According to ML-r2SCAN meta-GGA, HfFe4Au [F-43m] has an ε′(633 nm) of -5.5.

According to ML-r2SCAN meta-GGA, YPd6Ge4 [No. 187] has an ε′(633 nm) of 0.5.

According to ML-r2SCAN meta-GGA, Zr2NiCu3Co4 [P-4m2] has an ε′(633 nm) of -4.6.

According to ML-r2SCAN meta-GGA, Nb4BeSi [No. 193] has an ε′(633 nm) of 0.6.

At the ML-r2SCAN meta-GGA level, MgRuZnIn [Pmmm] shows an ε′(633 nm) of 3.9.

According to ML-r2SCAN meta-GGA, Fe6Ga5Sn [No. 65] has an ε′(633 nm) of 1.8.

At the ML-r2SCAN+rVV10 level, YNiBi2 [No. 139] shows an ε′(633 nm) of -1.0.

According to ML-r2SCAN meta-GGA, Nb12P3Al [Pmmm] has an ε′(633 nm) of 1.3.

According to ML-r2SCAN meta-GGA, Ca3Mg3TaNb3In6Pd12 [No. 160] has an ε′(633 nm) of -1.1.

At the ML-r2SCAN meta-GGA level, Sc3MgGa [No. 221] shows an ε′(633 nm) of -3.8.

According to ML-r2SCAN meta-GGA, Ca3GaAl4 [Pmmn] has an ε′(633 nm) of -0.3.

According to ML-r2SCAN+rVV10, Ca2InSn4 [No. 115] has an ε′(633 nm) of -7.5.